# A fitted model's guesses for possibly hypothetical materials (not first-principles results)

[ML-r2SCAN+U and HSE06] cubic scandium chromium fluoride ScCrF6 in Fm-3m: electronic permittivity = 2.2
[ML-r2SCAN and r2SCAN+rVV10] triclinic Sn3Te2As4O18F6 in P1: electronic permittivity = 3.2
[ML-r²SCAN] hexagonal niobium bismuth oxide Nb4Bi2O13 in P6_3/m: electronic permittivity = 5.6
[ML-r²SCAN] CuInW2O8 in C2/c: electronic permittivity = 7.8
[ML-HSE06] monoclinic C14H14N4O7 in P2_1: electronic permittivity = 2.9
[ML-r2SCAN+U] orthorhombic magnesium copper oxide Mg2CuO4 in Imma: electronic permittivity = 5.7
[ML-HSE06] monoclinic KCrUO9N in P2_1/c: electronic permittivity = 2.9
[ML-r²SCAN] rhombohedral ordered Sn0.2Ge0.8Se in R3m: electronic permittivity by r2SCAN = 23
[ML-r2SCAN+U and HSE06] monoclinic Ag8CoGa4Ca3F28 in Cm: electronic permittivity = 2.4
[ML-HSE06] Pb2VO2(SeO3)2Cl in P21: electronic permittivity = 4.1
[ML-HSE06] tetragonal ScMg9SrSi4N13 in P4/mmm: electronic permittivity = 4.5
[ML-r2SCANh] monoclinic Ti3Mg2Sr2GeO12 in P2_1/c: electronic permittivity = 3.9
[ML-HSE06] Ag4Sb4TeSe7O28 in Cmcm: electronic permittivity = 3.7
[ML-r²SCAN] Rb2AcNpSe4 in P2/m: electronic permittivity by r2SCAN = 5.0
[ML-HSE06] monoclinic rubidium tungsten fluoride Rb2WF7 in C2/c: electronic permittivity = 2.2
[ML-HSE06] trigonal silver yttrium nickel fluoride AgYNiF6 in P-31c: electronic permittivity = 2.2
[ML-PBE0] Ca2LuTaO6 in Fm-3m: electronic permittivity = 3.8
[ML-HSE06] NiSn5W2O13 in C2221: electronic permittivity = 6.1
[ML-r²SCAN] monoclinic calcium aluminum niobium oxide Ca2AlNbO6 in P2_1/c: electronic permittivity = 4.2
[ML-r²SCAN] monoclinic barium magnesium gallium nitride BaMg2Ga2N4 in Cm: electronic permittivity = 5.7
[ML-r2SCAN and r2SCAN+rVV10] LaInSe2 in R-3m: electronic permittivity = 8.0
[ML-HSE06] BaSrC4N4O4 in R-3c: electronic permittivity = 2.8
[ML-r²SCAN] orthorhombic indium aluminum arsenide In2AlAs3 in Cmc2_1: electronic permittivity by r2SCAN = 10
[ML-PBEsol+U] rhombohedral SrSn4P6O24 in R-3: electronic permittivity = 2.9
[ML-HSE06, on the structure from r2SCAN+U] rhombohedral copper cobalt oxide Cu2Co3O5 in R3m: electronic permittivity in HSE06 = 5.6
[ML-r²SCAN] monoclinic TiZnSiO5 in Cc: electronic permittivity by r2SCAN = 4.1
[ML-r²SCAN] tetragonal Mg2Li4GeSe2 in I-4m2: electronic permittivity by r2SCAN = 6.8
[ML-r²SCAN] monoclinic Al2MgSiN4 in P2_1: electronic permittivity by r2SCAN = 4.2
[ML-HSE06] orthorhombic potassium triborate (KB3O5) in P2_12_12_1: electronic permittivity = 2.3
[ML-r²SCAN] monoclinic InGeCP in Cc: electronic permittivity = 11
[ML-r²SCAN] triclinic CuGe12Si16As3 in P1: electronic permittivity = 15
[ML-HSE06] triclinic NbBe3MnBa6Sb7 in P-1: electronic permittivity = 11